scandium nickel silver carbide Sc₂NiAgC in P4/mmm
functional: ML-r²SCAN, quasi-harmonic to first order
mean linear thermal expansion at 300 K by r2SCAN: 9.5 10⁻⁶/K

MoZn3 in P-6m2
functional: ML-r²SCAN
mean linear thermal expansion at 300 K: 13.9 ppm/K

TiV3Fe4 in Im-3m
functional: ML-r²SCAN, quasi-harmonic to first order
mean linear thermal expansion at 300 K by r2SCAN: 9.3 10⁻⁶/K

osmium palladium silicide Os₁₁PdSi₁₂ in P4/mmm
functional: ML-r²SCAN, quasi-harmonic to first order
mean linear thermal expansion at 300 K by r2SCAN: 7.4 10⁻⁶/K

MnFeB2 in Pmmn
functional: ML-r²SCAN, quasi-harmonic to first order
mean linear thermal expansion at 300 K by r2SCAN: 7.3 10⁻⁶/K

Cs3Li3YInP4 in C2/c
functional: ML-r²SCAN+rVV10
mean linear thermal expansion at 300 K: 20.8 ppm/K

rhodium iridium germanide RhIrGe₂ in P6̄m2
functional: ML-r²SCAN, quasi-harmonic to first order
mean linear thermal expansion at 300 K by r2SCAN: 9.8 10⁻⁶/K

Sc-Cu compound ScCu₃ in Pm3̄m
functional: ML-r²SCAN
mean linear thermal expansion at 300 K: 15.8 ppm/K

Mg₇Sm₂Si₂O₁₄ in Pca2₁
functional: ML-r²SCAN, quasi-harmonic to first order
mean linear thermal expansion at 300 K by r2SCAN: 9.2 10⁻⁶/K

NiLa₄OSe₆ in P6₃mc
functional: ML-r²SCAN
mean linear thermal expansion at 300 K: 13.3 ppm/K

La-Y-Al compound La₃YAl₈ in R3m
functional: ML-r²SCAN, quasi-harmonic to first order
mean linear thermal expansion at 300 K by r2SCAN: 11.9 10⁻⁶/K

Mn-Co-Rh compound Mn₆CoRh in P4/mmm
functional: ML-r²SCAN
mean linear thermal expansion at 300 K: 12.4 ppm/K

calcium iridium indium germanide Ca₂Ir₄InGe₃ in P4̄m2
functional: ML-r²SCAN, quasi-harmonic to first order
mean linear thermal expansion at 300 K by r2SCAN: 10.0 10⁻⁶/K

barium niobium oxide Ba₄Nb₂O₉ in P6₃/m
functional: ML-r²SCAN
mean linear thermal expansion at 300 K: 10.7 ppm/K

Ga-Mn-In compound Ga₂MnIn in Fm3̄m
functional: ML-r²SCAN, quasi-harmonic to first order
mean linear thermal expansion at 300 K by r2SCAN: 25.1 10⁻⁶/K

Mg₂GeO₄ in P2₁/c
functional: ML-r²SCAN, quasi-harmonic to first order
mean linear thermal expansion at 300 K by r2SCAN: 10.0 10⁻⁶/K